Calculated results with some random noise added

In0.5Ga0.5As, with In and Ga in alternate (001) planes (the real alloy is mostly random), empty As lattice site in the first coordination shell of substitutional Si on the Ga site by approximate HSE06 → complex binding energy, Si_Ga(+1) + v_As(+1) → Si_Ga–v_As(+2) -0.64 eV
tetragonal rutile SnO2, F-on-O substitution directly beside the F_O substitutional defect by approximate HSE06 → pair binding energy for a Fermi level at the valence band's top -0.34 eV
3C-SiC, nearest-neighbour configuration of a vacant C site and the V_C defect by approximate HSE06 → binding energy of the +3 complex -0.11 eV
zinc-blende CdTe, nearest-neighbor pair of In in place of one Cd atom and Cl replacing a Te atom by approximate HSE06 → reaction energy gain for Cl_Te(+1) + In_Cd(+1) + 2 e⁻ → Cl_Te–In_Cd(0) 0.84 eV
HfZrO4 [Pc], Al_Zr-Sr_Hf complex, an ordered alloy by approximate HSE06 → binding energy when E_F lies at the conduction band's bottom 0.48 eV
wurtzite GaN [P63mc], complex of F on the N site and an In atom occupying a Ga site by approximate HSE06 → binding energy for F_N(0) + In_Ga(0) → F_N–In_Ga(0) 0.61 eV
wurtzite ZnO [P63mc], N on O's site next to interstitial H by approximate HSE06 → reaction energy gain for N_O(-1) + H_i(+1) → N_O–H_i(0) 1.32 eV
beta-Ga2O3 [C2/m], Ge_Ga-N_O complex by approximate HSE06 → binding energy (positive if they attract) (Fermi level at the conduction band's bottom) 0.87 eV
HfO2 [Pca21], nearest-neighbor pair of Ti substituting for Hf and a N atom occupying an O site by approximate HSE06 → charge-neutral pair binding energy 0.08 eV
hafnon, HfSiO4, nearest-neighbor pair of a Si_Hf substitution and aluminum substituting for silicon by approximate HSE06 (remark: Al_Si–Si_Hf can rearrange into a lower defect) → binding energy (positive if they attract) (Al_Si(0) + Si_Hf(0) → Al_Si–Si_Hf(0)) 1.36 eV
α-quartz SiO2 [P3221], complex of substitutional Ge on the Si sublattice and a K atom at an interstitial site by approximate HSE06 → binding energy of the complex formed via Ge_Si(0) + K_i(+1) → Ge_Si–K_i(+1) 0.46 eV
cubic diamond (C), O on the C site beside B in place of one C atom by approximate HSE06 → pair binding energy at total charge +1 3.45 eV